ML-r²SCAN+rVV10 predicts that Sr$_{2}$GeTe$_{2}$Se$_{2}$ in Aea2 (at 300 K) has a frequency below which phonons contribute 90% of κ$_{L}$ of 100 cm⁻¹.

ML-r2SCAN gives CuSr$_{3}$GeO$_{6}$ in C2/c (at 300 K) a frequency below which phonons contribute 90% of κ$_{L}$ of 188 cm⁻¹.

ML-r2SCAN gives palladium magnesium fluoride (Pd$_{3}$MgF$_{8}$) in R-3m (at 300 K) a frequency below which phonons contribute 90% of κ$_{L}$ of 132 cm⁻¹.

ML-r2SCAN predicts that Be$_{2}$Ge$_{2}$As$_{3}$P in C2 (at 300 K) has a frequency below which phonons contribute 90% of κ$_{L}$ of 121 cm⁻¹.

ML-r2SCAN predicts that HoAsO4 in I41/amd (at 300 K) has a frequency below which phonons contribute 90% of κ$_{L}$ of 159 cm⁻¹.

ML-r2SCAN predicts that Y3Al5O12 in Ia-3d (at 300 K) has a frequency below which phonons contribute 90% of κ$_{L}$ of 164 cm⁻¹.

ML-r2SCAN predicts that Sr$_{2}$GeB$_{2}$O$_{7}$ in P-42$_{1}$m (at 300 K) has a frequency below which phonons contribute 90% of κ$_{L}$ of 141 cm⁻¹.

ML-r2SCAN predicts that RuSnLi4O6 in C2, #5 (T/K = 300) has a frequency below which phonons contribute 90% of κ$_{L}$ of 207 cm⁻¹.

ML-r²SCAN+rVV10 predicts that BaSr2MgS4 in P2/m (at 300 K) has a frequency below which phonons contribute 90% of κ$_{L}$ of 152 cm⁻¹.

ML-r²SCAN+rVV10 predicts that yttrium lanthanum sulfide (Y$_{3}$LaS$_{6}$) in R-3 (at 300 K) has a frequency below which phonons contribute 90% of κ$_{L}$ of 103 cm⁻¹.

ML-r²SCAN+U gives lanthanum vanadium iron oxide (La$_{2}$VFeO$_{6}$) in R-3 (at 300 K) a frequency below which phonons contribute 90% of κ$_{L}$ of 319 cm⁻¹.

ML-r²SCAN+U gives nickel aluminum oxide (Ni$_{7}$Al$_{2}$O$_{10}$) in P-1 (at 300 K) a frequency below which phonons contribute 90% of κ$_{L}$ of 195 cm⁻¹.

ML-r²SCAN+U predicts that calcium vanadium iodide (CaVI$_{3}$) in P-1 (at 300 K) has a frequency below which phonons contribute 90% of κ$_{L}$ of 73.4 cm⁻¹.

ML-r²SCAN+rVV10 gives bismuth indium selenide (BiInSe) in Pnma (at 300 K) a frequency below which phonons contribute 90% of κ$_{L}$ of 62.9 cm⁻¹.

ML-r2SCAN gives strontium iridium oxide (Sr$_{2}$Ir$_{3}$O$_{8}$) in R-3m (at 300 K) a frequency below which phonons contribute 90% of κ$_{L}$ of 150 cm⁻¹.

ML-r²SCAN+rVV10 predicts that InSc$_{4}$LaK$_{2}$Se$_{9}$ in P1 (at 300 K) has a frequency below which phonons contribute 90% of κ$_{L}$ of 130 cm⁻¹.